# Values estimated by a neural network for known or invented materials (not simulated directly)

Q: What does ML-r²SCAN+rVV10 give for Ag₂ScDyBa₂Te₆ (space group P1̄) (remark: 4f levels left out)?
A: The estimated fundamental gap including spin–orbit effects is 0.65 eV.